Machine-learning estimates, not calculations

cubic gallium arsenide, W substitutional on Ga paired with a Ta substitutional on Ga by ML-estimated HSE06 (remark: shallow levels aren't counted) -> charge-state transition level (0/−1) referenced to the VBM 1.29 eV
germanium dioxide in P42/mnm, #136, Sb hopping between interstitial positions, rutile, q = +3 by estimated HSE06 -> migration barrier 1.74 eV